Surrogate-model predictions

[surrogate HSE06] 4H-SiC, K_Si-Sb_C pair (remark: shallow levels aren't counted): location of ε(+1/0) above the valence band edge = 0.8 eV